Machine-learning estimates, not calculations

Q: What does ML-predicted HSE06 give for substitutional P on the N site and Sn substituting for Al side by side in wurtzite AlN (remark: shallow levels aren't counted)?
A: The transition level above valence band (+1/-1) is 4.35 eV.

Task: estimate the ML-predicted HSE06 result for an interstitial Fe atom as a nearest neighbour of one Al atom in place of a host Zr atom in monoclinic ZrO2 (remark: shallow levels aren't counted).
Answer: +1/0 level, VBM-referenced 2.68 eV

Q: What does ML-estimated HSE06 give for Cu at an interstitial site directly beside Mo occupying one Ga site in hexagonal GaN (remark: shallow levels aren't counted)?
A: The ε(+2/+1) referenced to the valence band edge is 1.96 eV.

Task: estimate the estimated HSE06 result for P on Si's site next to interstitial Ni in 4H-SiC (remark: shallow levels aren't counted).
Answer: (+1/0) level measured from the valence band maximum 2.35 eV

Q: What does estimated HSE06 give for substitutional Na on the Ge sublattice beside Ga on the Ge site in rutile GeO2 (remark: shallow levels aren't counted)?
A: The -2/-3 thermodynamic level (from VBM) is 1.85 eV.

Q: What does surrogate HSE06 give for a Sc atom occupying a Hf site beside B substituting for Zr in Hf0.5Zr0.5O2 in hafnia's polar orthorhombic form, with Hf and Zr in alternate (001) planes (remark: shallow levels aren't counted)?
A: The transition level above valence band (+1/0) is 0.69 eV.

Q: What does ML-HSE06 give for Al at a Zn site paired with Mn on the Zn site in zinc-blende ZnSe [F-43m] (remark: shallow levels aren't counted)?
A: The location of ε(+1/0) above the valence band edge is 1.53 eV.

Q: What does surrogate HSE06 give for the 1NN complex of one Y atom in place of a host Si atom with the Al-on-Si substitution in low quartz (SiO2) (remark: shallow levels aren't counted)?
A: The position of the +2/+1 level above the VBM is 0.21 eV.

Q: What does estimated HSE06 give for a missing zirconium atom paired with a Fe_i interstitial in zircon (ZrSiO4) (remark: shallow levels aren't counted)?
A: The E(+1/0) − E_VBM is 1.63 eV.

Task: estimate the ML-HSE06 result for substitutional C on the Al site with an interstitial Ni atom as its nearest neighbour in α-Al2O3 (remark: shallow levels aren't counted).
Answer: E(-1/-2) − E_VBM 5.74 eV

Task: estimate the ML-predicted HSE06 result for a Te atom occupying an O site beside Ga in place of one Y atom in cubic Y2O3 [Ia-3] (remark: shallow levels aren't counted).
Answer: transition level for +2/0 relative to the VBM 1.81 eV

Q: What does ML-HSE06 give for B occupying one La site paired with Si substituting for La at nearest-neighbour distance in hexagonal La2O3 [P-3m1] (remark: shallow levels aren't counted)?
A: The thermodynamic -1/-3 level above the valence band is 4.68 eV.

Q: What does surrogate HSE06 give for As on La's site next to Hf on Al's site in rhombohedral LaAlO3 (remark: shallow levels aren't counted)?
A: The transition level above valence band (+1/-1) is 3.68 eV.

Q: What does ML-predicted HSE06 give for the Be_In-Te_O complex in bixbyite In2O3 (remark: shallow levels aren't counted)?
A: The thermodynamic +3/+1 level above the valence band is 1.47 eV.

Q: What does estimated HSE06 give for a missing N atom next to interstitial F in hexagonal BN (remark: shallow levels aren't counted)?
A: The transition level above valence band (0/-1) is 4.91 eV.

Task: estimate the estimated HSE06 result for the C_Te-Ca_Zn pair in ZnTe [F-43m] (remark: shallow levels aren't counted).
Answer: transition level above valence band (0/-2) 0.43 eV

Q: What does ML-HSE06 give for the nearest-neighbour pair of one Cr atom in an interstitial position and Mn on the Ga sublattice in zinc-blende GaAs [F-43m] (remark: shallow levels aren't counted)?
A: The location of ε(+1/0) above the valence band edge is 0.31 eV.

Task: estimate the estimated HSE06 result for the As_Ge-As_Si pair in zinc-blende SiGe (an ordered alloy) (remark: shallow levels aren't counted).
Answer: ε(+2/+1) referenced to the valence band edge 0.52 eV

Q: What does estimated HSE06 give for the O_N-Sn_Si pair in orthorhombic Si2N2O (remark: shallow levels aren't counted)?
A: The energy of the +1/-1 transition above the valence band top is 3.2 eV.

Task: estimate the estimated HSE06 result for the first-neighbour pair formed by W occupying one Ti site and the Ga-on-Ti substitution in rutile TiO2 (remark: shallow levels aren't counted).
Answer: transition level above valence band (+1/0) 2.73 eV

Task: estimate the ML-DFT-HSE06 result for substitutional Ag next to vanadium at an interstitial site in c-Si (remark: shallow levels aren't counted).
Answer: (+1/+2) CTL above the VBM 0.13 eV

Task: estimate the estimated HSE06 result for the As_O-Mn_Hf complex in HfSiO4 [I41/amd] (remark: shallow levels aren't counted).
Answer: 0/-1 charge-state transition energy above the VBM 3.1 eV

Task: estimate the ML-estimated HSE06 result for the nearest-neighbour configuration of Ti at a site normally held by W and Ga on the Se sublattice in 2H-WSe2 (remark: shallow levels aren't counted).
Answer: transition level above valence band (+1/0) 0.08 eV

Task: estimate the ML-HSE06 result for Fe on Si's site next to a vacancy of Si in beta-Si3N4 (remark: shallow levels aren't counted).
Answer: transition level for +1/0 relative to the VBM 0.37 eV

Q: What does ML-HSE06 give for a nearest-neighbor pair of interstitial nitrogen and substitutional rhenium on the hafnium sublattice in HfO2 [Pca21] (remark: shallow levels aren't counted)?
A: The +1/0 thermodynamic level (from VBM) is 2.87 eV.

Task: estimate the surrogate hybrid DFT (HSE06) result for a vanadium interstitial defect next to a Se-on-Sb substitution in zinc-blende gallium antimonide (remark: shallow levels aren't counted).
Answer: transition level above valence band (+1/0) 0.58 eV

Q: What does estimated HSE06 give for one La atom in place of a host Mg atom with one Fe atom in place of a host Mg atom as its nearest neighbour in rock-salt MgO (remark: shallow levels aren't counted)?
A: The E(+3/+2) − E_VBM is 0.13 eV.

Task: estimate the ML-estimated HSE06 result for Zr on Ga's site next to interstitial H in In0.5Ga0.5As, with In and Ga in alternate (001) planes (the real alloy is mostly random) (remark: shallow levels aren't counted).
Answer: ε(+2/0) above the valence band maximum 0.47 eV

Task: estimate the ML-predicted HSE result for Mn on Ca's site next to interstitial vanadium (V, which isn't a vacancy) in CaF2 [Fm-3m] (remark: shallow levels aren't counted).
Answer: transition level above valence band (0/-1) 8 eV

Q: What does estimated HSE06 give for a nearest-neighbor pair of a Ni atom at an interstitial site and a Br atom occupying an O site in wurtzite BeO [P63mc] (remark: shallow levels aren't counted)?
A: The energy of the -1/-3 transition above the valence band top is 9.18 eV.

Q: What does estimated HSE06 give for a Ga_Ge substitution next to a Be_i interstitial in diamond-cubic Ge (remark: shallow levels aren't counted)?
A: The transition level above valence band (+1/-1) is 0.7 eV.

Q: What does ML-predicted HSE06 hybrid DFT give for a defect pair of substitutional vanadium and interstitial C in cubic C [Fd3̄m, No. 227] (remark: shallow levels aren't counted)?
A: The transition level above valence band (-1/-2) is 4.99 eV.